Estimates, from a fitted model

For each compound: ML-estimated Debye temperature [K]; ML-estimated heat of formation [eV/atom]; ML-estimated thermal expansion coefficient [ppm/°C]; ML-estimated volume per atom [Å³]; ML-estimated Young's modulus E [GPa]
As1 Ge1 La1 Ni2 | 326, -0.82, 14.5, 17.08, 135
Co3Cu | 422, 0.01, 13.6, 11.24, 187
Ni0.03Pd0.97 | 278, -0.01, 12.4, 14.76, 135
N3 Si4 | 858, -0.83, 4.5, 11.97, 273
SrCaP2 | 339, -1.21, 14.3, 26.2, 73
Al2 Sn1 Zr1 | 405, -0.50, 12.5, 19.04, 163
Cs0.67Na0.33GaSe2 | 161, -1.12, 22.1, 30.8, 26.1
Ba3 Co2 O9 Tb1 | 340, -2.49, 12.2, 14.51, 111
Au1 Lu1 S2 | 176, -1.38, 6.2, 23.6, 56
CaSi3Ru | 416, -0.54, 10.6, 17.24, 143
B6 Co1 Sm1 V3 | 723, -0.67, 7.6, 10.12, 387
Nb0.99Mn0.01TaTiVZr | 235, -0.05, 7.2, 18.25, 107
Bi3 Cd4 O9 Rb1 | 235, -1.29, 13.8, 16.72, 68
Ge1.928Sb1.32Sn0.5Te4.64Pb0.613 | 178, -0.24, 16.4, 30.0, 49.0
Ti2AlC0.2N0.8 | 719, -1.12, 8.5, 13.11, 285
Nd4 Sb5 Zn2 | 229, -0.99, 12.5, 28.2, 83
As1 Mg1 O4 Rb1 | 340, -2.26, 17.2, 16.25, 62
CeOs2 | 192, -0.26, 6.9, 18.58, 138
Hg2 Pr1 | 171, -0.56, 18.9, 24.8, 72
B2 C1 Pr1 | 564, -0.54, 7.8, 12.17, 239
H1 Ho1 O8 W2 | 333, -2.52, 8.9, 11.72, 111